Surrogate-model predictions (not calculations)

ML-r²SCAN predicts that Te0.89Nb0.11O2.055 glass (remark: a learned potential made the glass) has a total dielectric constant (electronic + ionic) of 25.6.